# Output of a DFT surrogate for known or invented materials (not calculations)

compound & space group & method & elastic constant (C33) [GPa] \\
\hline
SrCaP2Ru2F2 & P1, triclinic & ML-DFT-r2SCAN & 104 \\
Ca2Ir4Ga3Ti & P-4m2 & ML-DFT-r2SCAN & 190 \\
C14H10N4O6Ca & P-1, triclinic & ML-r2SCAN+rVV10 & 42 \\
C16H15CdClTa2O2S & P-1 & ML-r2SCAN+rVV10 & 25 \\
La2Ni4AlSn3 & P-4m2, tetragonal & ML-DFT-r2SCAN & 134 \\
ScRu4Ga3 & I4/mmm & ML-DFT-r2SCAN & 309 \\
Ca9In4 & I4/m, tetragonal & ML-DFT-r2SCAN & 43 \\
Y3PdIn3Sb2 & Amm2, orthorhombic & ML-DFT-r2SCAN & 124 \\
Zr3RuAl2 & P4/mmm & ML-DFT-r2SCAN & 164 \\
ordered Sr2Ga0.5Al0.5 & I422, tetragonal & ML-DFT-r2SCAN & 35 \\
La4Y3Mg2AlIn20 & P4/mmm, tetragonal & ML-DFT-r2SCAN & 87 \\
BaLaPtGa & Amm2, orthorhombic & ML-DFT-r2SCAN & 55 \\
HfPdCuSi2 & I-4m2, tetragonal & ML-DFT-r2SCAN & 273 \\
Na2Sc2GeO6 & C2, monoclinic & ML-DFT-r2SCAN & 157 \\
Sc3IrZn2 & P-3m1, trigonal & ML-DFT-r2SCAN & 199 \\
La3AuAl3Sn2 & P-62m, hexagonal & ML-DFT-r2SCAN & 122 \\
Ta6VRu & I4/mmm, tetragonal & ML-DFT-r2SCAN & 312 \\
PbTh2S5 & P21/c & ML-DFT-r2SCAN & 113 \\
MoNi3As4 & P2/m, monoclinic & ML-DFT-r2SCAN & 240 \\
STe & R-3m & ML-r2SCAN+rVV10 & 40 \\
Ba15Zn6Ge3Mo12C2 & Pmm2, orthorhombic & ML-DFT-r2SCAN & 51 \\
TiV4Mo3 & Pmmm, orthorhombic & ML-DFT-r2SCAN & 305 \\
Y3ZnCrGe5 & C2/m, monoclinic & ML-DFT-r2SCAN & 156 \\
FeMgSb & I4/mmm, tetragonal & ML-r2SCAN+rVV10 & 137 \\